{"compound": "Rb2Sn3O7", "space_group": "Pnma, #62", "method": "ML-DFT (r2SCAN)", "isotope-pure κph at T = 300 K, averaged over directions (BTE, r2SCAN) [W/(m K)]": 4.8}
{"compound": "RaTe2O6", "space_group": "Cmcm, #63", "method": "ML-DFT (r2SCAN)", "isotope-pure κph at T = 300 K, averaged over directions (BTE, r2SCAN) [W/(m K)]": 1.88}
{"compound": "BaSrFe4O8", "space_group": "P-31m", "method": "ML-DFT (r2SCAN)", "isotope-pure κph at T = 300 K, averaged over directions (BTE, r2SCAN) [W/(m K)]": 1.58}
{"compound": "Na2CuGaF7", "space_group": "R3m, #160", "system": "temperature: 300 K", "method": "ML-DFT (r2SCAN)", "monoisotopic lattice thermal conductivity [W/(m K)]": 1.39}
{"compound": "Rb2HfO3", "space_group": "Pnma, #62", "system": "temperature: 300 K", "method": "ML-DFT (r2SCAN)", "monoisotopic lattice thermal conductivity [W/(m K)]": 1.40}
{"compound": "Ho9HfSb3Mo2O17", "space_group": "P213", "system": "at 300 K", "method": "ML-DFT (r2SCAN)", "monoisotopic lattice thermal conductivity [W/(m K)]": 2.11}
{"compound": "Ca3Sn3H7C9N13", "space_group": "R-3m, #166", "system": "temperature: 300 K", "method": "ML-r²SCAN+rVV10", "monoisotopic lattice thermal conductivity [W/(m K)]": 1.55}
{"compound": "Na2Cd2Si5O13", "space_group": "C2/m, #12", "system": "temperature: 300", "method": "ML-DFT (r2SCAN)", "isotope-pure κph at T = 300 K, averaged over directions (BTE, r2SCAN) [W/(m K)]": 1.70}
{"compound": "CdZnSi2P4", "space_group": "Pc, #7", "method": "ML-DFT (r2SCAN)", "isotope-pure κph at T = 300 K, averaged over directions (BTE, r2SCAN) [W/(m K)]": 14.1}
{"compound": "ScInHfS5", "space_group": "I41md, #109", "system": "temperature: 300", "method": "ML-r²SCAN+rVV10", "isotope-pure κph at T = 300 K, averaged over directions (BTE, r2SCAN) [W/(m K)]": 4.0}
{"compound": "Ba7MgGe2S12", "space_group": "I-42d", "system": "at 300 K", "method": "ML-DFT (r2SCAN)", "monoisotopic lattice thermal conductivity [W/(m K)]": 1.04}
{"compound": "BaZnAs2O7", "space_group": "P21/c, #14", "method": "ML-DFT (r2SCAN)", "isotope-pure κph at T = 300 K, averaged over directions (BTE, r2SCAN) [W/(m K)]": 1.62}
{"compound": "Na3CdSbSe4", "space_group": "P21/c", "system": "at 300 K", "method": "ML-DFT (r2SCAN)", "monoisotopic lattice thermal conductivity [W/(m K)]": 0.61}
{"compound": "Na2Pd3Se4", "space_group": "Fddd", "method": "ML-r²SCAN+rVV10", "isotope-pure κph at T = 300 K, averaged over directions (BTE, r2SCAN) [W/(m K)]": 1.21}
{"compound": "Ag2Ga2Te3Se", "space_group": "C2, #5", "method": "ML-r²SCAN+rVV10", "isotope-pure κph at T = 300 K, averaged over directions (BTE, r2SCAN) [W/(m K)]": 1.00}
{"compound": "SiMgO3", "space_group": "P-1, #2", "system": "temperature: 300 K", "method": "ML-r²SCAN+U", "monoisotopic lattice thermal conductivity [W/(m K)]": 8.0}
{"compound": "Si6Ag2Ge2Se12S5", "space_group": "I-4, #82", "system": "temperature: 300", "method": "ML-DFT (r2SCAN)", "isotope-pure κph at T = 300 K, averaged over directions (BTE, r2SCAN) [W/(m K)]": 0.68}
{"compound": "MgTa2S4", "space_group": "P2, #3", "system": "temperature: 300 K", "method": "ML-DFT (r2SCAN)", "monoisotopic lattice thermal conductivity [W/(m K)]": 13.7}
{"compound": "Sr3Ga2O6", "space_group": "Cmc21, #36", "system": "temperature: 300 K", "method": "ML-DFT (r2SCAN)", "monoisotopic lattice thermal conductivity [W/(m K)]": 2.50}
{"compound": "ordered Ge0.75Sn0.25S", "space_group": "R3m, #160", "method": "ML-r²SCAN+rVV10", "isotope-pure κph at T = 300 K, averaged over directions (BTE, r2SCAN) [W/(m K)]": 2.79}
{"compound": "Ge3SeO2", "space_group": "R-3", "system": "at 300 K", "method": "ML-r²SCAN+rVV10", "monoisotopic lattice thermal conductivity [W/(m K)]": 4.3}
{"compound": "Ag2MgGeS4", "space_group": "I-42m, #121", "system": "temperature: 300", "method": "ML-DFT (r2SCAN)", "isotope-pure κph at T = 300 K, averaged over directions (BTE, r2SCAN) [W/(m K)]": 1.03}
{"compound": "Ba2RhNbO6", "space_group": "Fm-3m, #225", "method": "ML-DFT (r2SCAN)", "isotope-pure κph at T = 300 K, averaged over directions (BTE, r2SCAN) [W/(m K)]": 9.9}
{"compound": "CaY4ReIr2AlH24", "space_group": "R3m, #160", "method": "ML-DFT (r2SCAN)", "isotope-pure κph at T = 300 K, averaged over directions (BTE, r2SCAN) [W/(m K)]": 2.86}
{"compound": "Ca3BiP", "space_group": "Pnma, #62", "system": "temperature: 300 K", "method": "ML-DFT (r2SCAN)", "monoisotopic lattice thermal conductivity [W/(m K)]": 1.05}
{"compound": "Mg2SiO4", "space_group": "Pc, #7", "system": "temperature: 300", "method": "ML-DFT (r2SCAN)", "isotope-pure κph at T = 300 K, averaged over directions (BTE, r2SCAN) [W/(m K)]": 8.2}
{"compound": "SrNb2O6", "space_group": "Pnma, #62", "system": "temperature: 300", "method": "ML-DFT (r2SCAN)", "isotope-pure κph at T = 300 K, averaged over directions (BTE, r2SCAN) [W/(m K)]": 4.2}
{"compound": "Ba3Si3PS4", "space_group": "R3m, #160", "method": "ML-r²SCAN+rVV10", "isotope-pure κph at T = 300 K, averaged over directions (BTE, r2SCAN) [W/(m K)]": 1.20}
{"compound": "GeNbO4", "space_group": "Cc, #9", "system": "temperature: 300", "method": "ML-DFT (r2SCAN)", "isotope-pure κph at T = 300 K, averaged over directions (BTE, r2SCAN) [W/(m K)]": 5.2}
{"compound": "Si3C2Se2", "space_group": "P-4m2, #115", "system": "temperature: 300", "method": "ML-r²SCAN+D4", "isotope-pure κph at T = 300 K, averaged over directions (BTE, r2SCAN) [W/(m K)]": 85}
{"compound": "Ba3SrU2O9", "space_group": "C2", "system": "at 300 K", "method": "ML-r²SCAN+U+rVV10", "monoisotopic lattice thermal conductivity [W/(m K)]": 1.58}
{"compound": "K9Zn2CdP2Cl3O11", "space_group": "P63/m, #176", "system": "temperature: 300", "method": "ML-DFT (r2SCAN)", "isotope-pure κph at T = 300 K, averaged over directions (BTE, r2SCAN) [W/(m K)]": 0.68}